| formula | symmetry | method | plasma frequency [eV] |
|---|---|---|---|
| Ce2Zr3Cr12BiS17 | C2/m | ML-DFT (r2SCAN) | 1.1 |
| GaZnZrMg<sub>2</sub>B | P4/mmm | ML-DFT (r2SCAN) | 4.4 |
| Zn<sub>2</sub>Au<sub>3</sub>Zr<sub>2</sub> | C2/m | ML-DFT (r2SCAN) | 3.6 |
| Ag<sub>2</sub>Fe<sub>4</sub>Al<sub>2</sub>Zr<sub>3</sub>Mg<sub>4</sub>As<sub>8</sub> | Pm | ML-DFT (r2SCAN) | 1.3 |
| Ga<sub>2</sub>MnTi<sub>5</sub> | I4/mmm | ML-DFT (r2SCAN) | 2.6 |
| Nb<sub>32</sub>O<sub>3</sub> | P2/m | ML-DFT (r2SCAN) | 4.1 |
| AgFe<sub>2</sub>La<sub>9</sub>Te<sub>3</sub>S<sub>2</sub> | P-42m | ML-r2SCAN+rVV10 | 1.7 |
| Sn<sub>3</sub>Y<sub>5</sub>Fe<sub>2</sub> | Ibam | ML-DFT (r2SCAN) | 1.5 |
| Sn<sub>6</sub>PdIr<sub>5</sub> | Cmmm | ML-DFT (r2SCAN) | 5.0 |
| SnFe4Ge6 | I-42m | ML-DFT (r2SCAN) | 0.7 |
| Au<sub>4</sub>Cu<sub>9</sub>Co<sub>4</sub>Sr<sub>3</sub> | C2/m | ML-DFT (r2SCAN) | 3.2 |
| Au<sub>4</sub>Pt<sub>2</sub>La | I4/mmm | ML-DFT (r2SCAN) | 4.5 |